Calculated results with some random noise added

We ran approximate HSE06 hybrid DFT on a hydrogen–titanium defect pair (H_i–Ti_Al) in AlN and found that its (-1/-2) double acceptor level above the valence band is 5.7 eV.
When a tantalum–aluminum defect pair (Ta_Hf–Al_Hf) in monoclinic HfO2 is calculated with approximate HSE06 hybrid DFT (remark: the host may rearrange around Al_Hf–Ta_Hf(+2); the host may rearrange around Al_Hf(+1)), the association energy for Fermi level at the host's own trapped hole's level (energy cost of separating the pair) is 0.08 eV.
We ran approximate HSE06 hybrid DFT on Mg on B's site next to N on B's site in h-BN (P63/mmc) and found that its (+1/0) donor level above the valence band is 1.99 eV.
When fluorine hopping between interstitial positions in Ga2O3 (C2/m, No. 12) (β-phase, q=+1) is calculated with approximate r2SCAN meta-GGA (remark: The lowest form's or the saddle's largest moves, in the smaller cell and then in HSE06, add up to over 0.8 Å, so HSE06's value is less sure; At the highest saddle the closed shell isn't the lowest electronic state), the migration barrier Em in the [0 1 0] direction is 1.63 eV.
We ran approximate HSE06 hybrid DFT on an indium–aluminum defect pair (In_Si–Al_Si) in Si and found that its association energy for Al_Si^-1 + In_Si^0 + h⁺ ⇌ (Al_Si-In_Si)^0 (energy cost of separating the pair) is 0.85 eV.
We ran approximate HSE06 hybrid DFT on a fluorine–carbon defect pair (F_O–C_O) in alpha-quartz SiO2 (P3221, No. 154) (remark: C_O–F_O(+1) has rearranged away from the named sites; C_O–F_O(0) has rearranged away from the named sites) and found that its (+1/0) donor level above the valence band is 0.56 eV.
We ran approximate HSE06 hybrid DFT on a hydrogen–titanium defect pair (H_i–Ti_Mg) in MgO and found that its association energy for Ti_Mg^+1 + H_i^+1 ⇌ (Ti_Mg-H_i)^+2 (energy cost of separating the pair) is -0.46 eV.
When Cl on S's site next to interstitial H in 2H-WS2 (P63/mmc) is calculated with approximate HSE06 hybrid DFT, the association energy for neutral defects (energy cost of separating the pair) is 1.11 eV.
We ran approximate HSE06 hybrid DFT on a hafnium–gallium defect pair (Hf_Al–Ga_Al) in θ-Al2O3 (C2/m, No. 12) and found that its association energy for Fermi energy at the valence band edge (energy cost of separating the pair) is 0.08 eV.
We ran approximate HSE06 hybrid DFT on In on Ga's site next to interstitial Li in zinc-blende GaAs (F-43m) and found that its association energy for neutral defects (energy cost of separating the pair) is 0.38 eV.
We ran approximate r2SCAN meta-GGA on germanium hopping between interstitial positions in LaAlO3 (R-3c, No. 167) (rhombohedral, q=0) (remark: r2SCAN's barrier changed by -0.39 eV from the smaller supercell to the larger, so it may not be converged in the cell's size) and found that its migration barrier for 3D diffusion is 1.77 eV.
When a lithium–lithium defect pair (Li_Zn–Li_Zn) in ZnO is calculated with approximate HSE06 hybrid DFT, the (-1/-2) double acceptor level above the valence band is 0.85 eV.
When a sodium–sodium defect pair (Na_Cd–Na_Cd) in CdTe is calculated with approximate HSE06 hybrid DFT, the association energy for Na_Cd^-1 + Na_Cd^-1 ⇌ (Na_Cd-Na_Cd)^-2 (energy cost of separating the pair) is -0.38 eV.
We ran approximate HSE06 hybrid DFT on the complex formed by substitutional vanadium on the silicon site and substitutional magnesium on the silicon site in 4H-SiC and found that its association energy for Fermi energy at the valence band edge (energy cost of separating the pair) is 0.38 eV.
When Nb on W's site next to P on Se's site in 2H-WSe2 (P63/mmc) is calculated with approximate HSE06 hybrid DFT, the association energy for Nb_W^-1 + P_Se^0 ⇌ (Nb_W-P_Se)^-1 (energy cost of separating the pair) is 0 eV.
We ran approximate HSE06 hybrid DFT on a tantalum–scandium defect pair (Ta_Hf–Sc_Hf) in ordered Hf0.5Zr0.5O2 (Pc, No. 7) (compositionally ordered alloy) and found that its (+1/0) donor level above the valence band is 0.58 eV.
When vanadium migration by the interstitial mechanism in AlAs (F-43m) (zinc-blende, charge 0, unpaired electrons: 5) is calculated with approximate r2SCAN meta-GGA, the migration barrier for 3D diffusion is 0.8 eV.
When a vacancy–sulfur defect pair (v_Ga–S_P) in GaP is calculated with approximate HSE06 hybrid DFT (remark: v_Ga can rearrange into a lower defect), the association energy for Fermi energy at the valence band edge (energy cost of separating the pair) is 0.52 eV.
We ran approximate HSE06 hybrid DFT on a titanium–fluorine defect pair (Ti_Hf–F_O) in zircon-type HfSiO4 and found that its association energy for Fermi energy at the valence band edge (energy cost of separating the pair) is -0.05 eV.
When palladium hopping between interstitial positions in Ge (q=0) is calculated with approximate r2SCAN meta-GGA, the migration barrier for 3D diffusion is 0.26 eV.
We ran approximate HSE06 hybrid DFT on a zinc–tin defect pair (Zn_In–Sn_In) in InP and found that its association energy for Fermi energy at mid-gap (energy cost of separating the pair) is 0.08 eV.
When an oxygen–zirconium defect pair (O_i–Zr_In) in bixbyite In2O3 is calculated with approximate HSE06 hybrid DFT, the (+2/+1) double donor level above the valence band is 0.41 eV.
When a lithium–carbon defect pair (Li_Ga–C_N) in GaN is calculated with approximate HSE06 hybrid DFT (remark: C_N–Li_Ga(+5) can rearrange into a lower defect; C_N–Li_Ga(+5) may not be converged; C_N–Li_Ga(+3) can rearrange into a lower defect; C_N–Li_Ga can rearrange into a lower defect), the (+5/+3) transition level above the valence band is 0.12 eV.
We ran approximate r2SCAN meta-GGA on Ga migration by the vacancy mechanism in Ag (Fm-3m) (fcc, on Ag's site, paired with a vacancy of Ag) and found that its migration barrier for 3D diffusion is 0.69 eV.
We ran approximate HSE06 hybrid DFT on a missing scandium atom (v_Sc) in C-type Sc2O3 and found that its (0/-3) transition level above the valence band is 1.89 eV.
When a vacancy–vacancy defect pair (v_Zr–v_O) in monoclinic ZrO2 is calculated with approximate HSE06 hybrid DFT (remark: the host may rearrange around v_O–v_Zr(0); the host may rearrange around v_Zr(-2); v_Zr can rearrange into a lower defect), the association energy for v_O^+2 + v_Zr^-2 ⇌ (v_O-v_Zr)^0 (energy cost of separating the pair) is 2.24 eV.
We ran approximate HSE06 hybrid DFT on Mg on Cu's site next to Zn on Cu's site in Cu2O (Pn-3m) (remark: the host may rearrange around Mg_Cu–Zn_Cu(+1)) and found that its association energy for Mg_Cu^+1 + Zn_Cu^0 ⇌ (Mg_Cu-Zn_Cu)^+1 (energy cost of separating the pair) is 0.23 eV.
When an oxygen–carbon defect pair (O_N–C_N) in β-Si3N4 is calculated with approximate HSE06 hybrid DFT, the association energy for Fermi energy at the valence band edge (energy cost of separating the pair) is -0.51 eV.
We ran approximate r2SCAN meta-GGA on S migration by the vacancy mechanism in La2O3 (P-3m1) (hexagonal, on O's site, paired with a vacancy of O, charge 0) (remark: At the highest saddle the closed shell isn't the lowest electronic state; In r2SCAN a state with 2 unpaired electrons is lower at the lowest form or the saddle, and no path was calculated in it) and found that its migration barrier within the (0 0 1) plane is 2.7 eV.
When a vacancy of Ga next to a vacancy of O in InGaZnO4 (P2/m) (an ordered alloy) is calculated with approximate HSE06 hybrid DFT (remark: v_Ga can rearrange into a lower defect), the association energy for v_Ga^-3 + v_O^+2 ⇌ (v_Ga-v_O)^-1 (energy cost of separating the pair) is 3.23 eV.
When Ta migration by the vacancy mechanism in Co (P63/mmc) (hcp, on Co's site, paired with a vacancy of Co) is calculated with approximate r2SCAN meta-GGA, the migration barrier for 3D diffusion is 0.99 eV.
We ran approximate HSE06 hybrid DFT on substitutional nitrogen on the oxygen site (N_O) in α-quartz GeO2 and found that its (+1/0) donor level above the valence band is 1.01 eV.